orthorhombic Li3La5Ni2I13 (lithium lanthanum nickel iodide) (Cmmm, no. 65), (201) face by ML-r2SCAN+rVV10 → work function Φ 3.59 eV
monoclinic Y3O4F (Cc, no. 9) by ML-HSE → ε∞ 3.41
orthorhombic Pr3NSe2 (Fddd, no. 70) by ML-r²SCAN → unscreened plasma frequency 3.15 eV
cubic Mo3As (molybdenum arsenide) (Pm-3n, no. 223), As/Mo site exchange, charge: 0 by ML-r²SCAN → energy required to interchange two atoms on nearby lattice sites 2.53 eV
BSiOxNy glass (B:Si = 52:48, O:N = 72:28) by ML-r2SCAN+rVV10 (remark: a learned potential made the glass) → Young's modulus E 70 GPa
Ti4Ge5Os4Pd6 (Cmmm), (100) surface by ML-r²SCAN → surface formation energy 1.35 J/m2
rhombohedral ordered Na0.5Li1.5BrNO6 (R32, no. 155) by ML-HSE → estimated electronic band gap 4.88 eV
Na5AgGe2S7 (C2/c) by ML-HSE06 with spin-orbit coupling where it matters, averaged at 300 K, over all directions → average hole effective mass (HSE06) 2.08 mₑ
orthorhombic ZnSr2SiS5 (Pnma, no. 62) by ML-r2SCAN+D4 → shear elastic modulus 23.0 GPa
amorphous Hf43Si41Lu16 oxide by ML-r2SCAN+rVV10 (remark: a learned potential made the glass) → density 6.37 g cm⁻³
Zr0.9Sn0.1O1.5/4H-SiC interface by ML-r2SCAN with hybrid band edges (remark: a learned potential made the glass; this method failed a lab check) → ΔEc (Zr0.9Sn0.1O1.5 minus 4H-SiC) 0.04 eV
rhombohedral Y5SbTe4 (R-3m, no. 166) by ML-r²SCAN → K0 65 GPa
tin in copper at 400 K by ML-r²SCAN → ΔG_seg at grain boundaries -0.63 eV
Cu2ZnBaTe4 (I-42m), Cu and Zn on each other's sites, charge: 0 by ML-r²SCAN → energy required to interchange two atoms on nearby lattice sites 0.07 eV
Ga8GeAs6Te (F-43m) by ML-r²SCAN → ε∞ 12.7
P4Se64Te32 glass by ML-r2SCAN+rVV10 (remark: a learned potential made the glass) → Young's modulus E 15.0 GPa
Ag2GaBSe4 (I-4), Cr on Ga's site, in the growth that favours it most by ML-r2SCAN with HSE06 band edges (remark: further charges may be stable) → defect formation energy at mid-gap 1.12 eV
orthorhombic Rb2PdSe2 (rubidium palladium selenide) (Immm, no. 71) by ML-r2SCAN+rVV10 (remark: without LO-TO splitting) → highest phonon wavenumber at q = 0 (without LO–TO splitting) 227 cm^-1
La2Y3Zn3Rh5Au2 (P-3m1) by ML-r²SCAN → K0 101 GPa
Hg0.6875Zn0.3125Se0.0625Te0.9375/Zn0.0625Cd0.5625Mg0.375Te heterojunction (substrate: CdTe(001)) by ML-HSE06 + SOC (remark: this method failed a lab check) → band offset VBM(Hg0.6875Zn0.3125Se0.0625Te0.9375) − VBM(Zn0.0625Cd0.5625Mg0.375Te) 0.60 eV
orthorhombic Ge3SbO8 (Immm, no. 71) by ML-r²SCAN → K0 223 GPa
Zn2GeS4 (Cmc21) by ML-r2SCAN+rVV10 → K0 51.2 GPa
β-Al0.75Ga1.25O3/β-Al0.75In0.5Ga0.75O3 on β-Al2O3(001) by an ML model of a dielectric-dependent hybrid + SOC (remark: this method failed a lab check) → band offset CBM(β-Al0.75In0.5Ga0.75O3) − CBM(β-Al0.75Ga1.25O3) -0.78 eV
tetragonal Sr4SbAsO (I41/amd, no. 141) by ML-r2SCAN+rVV10 → electron effective mass 0.28 mₑ
Mn11Si5 (Pm-3m), (111) surface by ML-RPBE → RPBE adsorption energy of O -1.15 eV
amorphous SiO2/HfO2 with a mixed-oxide dipole layer (50% P, 50% La) by ML-r²SCAN (remark: a learned potential made the glass; this method failed a lab check; the HfO2 is largely crystalline) → ΔVth -0.494 V
As37Ge26Sb23Te14 glass by ML-r2SCAN+D3 (remark: a learned potential made the glass) → estimated electronic band gap ignoring tail states 1.07 eV
ZnCH3PO3·H2O (P21) by ML-r2SCAN+rVV10 (remark: without LO-TO splitting) → highest phonon wavenumber at q = 0 (without LO–TO splitting) 3381 cm^-1
SiBaOxNy glass (Si:Ba = 61:39, O:N = 90:10) by ML-r²SCAN (remark: a learned potential made the glass) → static relative permittivity 9.7
orthorhombic Li3GeBO5 (Pna21, no. 33) by ML-DD-r2SCANH with spin-orbit coupling → estimated electronic band gap 8.77 eV
CuAlS2 (P-4m2), interstitial H, in the growth that favours it most by ML-r2SCAN with HSE06 band edges (remark: further charges may be stable) → defect formation energy at mid-gap 1.83 eV
mercury in nickel at 700 K by ML-r²SCAN → ΔG_seg at grain boundaries -0.79 eV